{"compound": "K3Sm3MgV8S22", "space_group": "P21/m", "method": "ML-r2SCAN meta-GGA", "largest gap in the vibrational density of states (VDOS) [1/cm]": 27}
{"compound": "BaPd₃S₄", "space_group": "No. 223", "method": "ML-r2SCAN meta-GGA", "E-modulus [GPa]": 108}
{"compound": "CaGa₂Te₄", "space_group": "No. 125", "method": "ML-r²SCAN+rVV10 shifted to the HSE06 gap", "n(E ⊥ c) at 589 nm": 3.41}
{"compound": "AuClF₆", "space_group": "No. 4", "method": "ML-r²SCAN+rVV10", "predicted volumetric deformation potential of the energy gap [eV]": 0.69}
{"compound": "Ca₃LaScO₆", "space_group": "No. 167", "system": "(011̄2) surface, from the bulk band edges", "method": "ML-r2SCAN meta-GGA", "CBM depth below vacuum [eV]": 0.25}
{"compound": "Fe2Ru3Ga", "space_group": "P4/mmm", "method": "ML-r2SCAN meta-GGA", "figure of merit ρλ along the optimal transport axis [×10⁻¹⁶ Ω m²]": 9.8}
{"compound": "TiHfCu2", "space_group": "Fm-3m", "method": "ML-r2SCAN meta-GGA", "interband ε2 averaged over 800–2500 nm": 35.7}
{"compound": "SrMg₂Sb₂(0001) (P3̄m1)/NiFe₂O₄(100) (Imma) [spinel (110)] junction", "method": "ML-r²SCAN+rVV10", "shortest interfacial contact distance [Å]": 1.94}